Estimates, from a fitted model

# ML-estimated low-frequency dielectric constant; ML-estimated volume per atom [Å³]; ML-estimated isotropic shear modulus [GPa]; ML-estimated Debye temperature [K]; ML-estimated melting point [K]
LiTbO2: 13.7 13.09 54 430 2100
Ba3LiNb2O9: 42.4 13.84 66 410 2000
Ba2Yb0.96Dy0.04NbCe0.018O6.04: 34.5 14.77 72 400 2500
Ba2BiNbMo0.02S0.02O6.04: 100 15.68 47.5 310 1800
Li2As3Cl11: 8.1 25.7 6.4 180 370
Ba4BiAsO (I4mm): 27.0 34.5 20.3 170 1500
PbTi0.1Sn0.9O3: 82 13.83 55 340 1400
AuI3: 8.3 37.5 6.9 100 500
EuSnTaO6: 20.7 12.76 78 430 2000
K2MoBr6: 7.7 30.9 6.7 140 790
Ta2Nb2Cu5O15: 23.9 12.15 48.8 370 1600
Ba2Y0.0036La0.0324InNbO6.05: 30.0 14.31 83 450 2300
BGa3In9Sb13: 17.0 31.3 25.1 220 820
CsTaP2O8: 12.4 16.32 27.2 310 1500
HPdBrO4 (Pbcm): 6.3 13.60 13.1 220 570
TiZn4Ru3O12 (R-3m): 30.9 10.50 66 490 1500